Estimates from a network trained on simulations for materials that may not exist (not first-principles results):

We ran ML-r²SCAN on Ca4Hf4Cu2RhAu (space group Immm) and found that its Im ε$_{inter}$ at ħω = 1 eV is 28.7.